formula  method  result
Si₀.₆₈₇₅Ge₀.₃₁₂₅–In₀.₃₇₅Al₀.₆₂₅As₀.₂₅P₀.₇₅ heterointerface, strained to ZnSe (001)  ML-HSE06 with spin–orbit coupling  estimated band gap Eg of Si₀.₆₈₇₅Ge₀.₃₁₂₅ 0.85 eV
In₀.₃₁₂₅Al₀.₆₈₇₅As₀.₀₆₂₅P₀.₉₃₇₅–Ge heterointerface, strained to GaAs (001)  ML-HSE06 with spin–orbit coupling  estimated band gap Eg of In₀.₃₁₂₅Al₀.₆₈₇₅As₀.₀₆₂₅P₀.₉₃₇₅ 2.08 eV